Estimates, from a fitted model

# ML-estimated nanoindentation hardness [gigapascals]; ML-estimated Debye temperature θ_D [kelvin]
NbCrFe is 10.8 450
Ti$_{0.9}$W$_{0.1}$C (Fm-3m) is 31.8 840
ordered Hf$_{0.2}$Ti$_{0.8}$C is 28.0 780
CuTe$_{13}$ is 1.09 160
Tm$_{0.01}$Gd$_{4.99}$Si$_{3}$ is 4.22 270
GaH$_{4}$Li is 1.27 290
RbBe$_{4}$Al$_{3}$O$_{9}$ is 11.4 660
BGaW is 12.7 470
Si$_{0.53}$Ge$_{0.47}$ is 9.2 470
Cr$_{5}$GeB$_{2}$ is 12.8 610
Ta0.99Ti0.01 is 1.14 250
HfPV (Im-3m) is 11.2 430
La$_{11}$Al$_{10}$ is 2.58 260
Rb$_{3}$As$_{3}$PbIF$_{19}$ is 1.18 170
SrGeRh is 4.12 240
K$_{4}$Cl$_{3}$F$_{13}$ is 0.56 200